Estimated by a model fitted to DFT

Within ML-r2SCAN+rVV10, TiAl (001) [P4/mmm] on TiSi2 (001) [Cmcm] is found to have a work of interfacial separation of 4.54 J m⁻².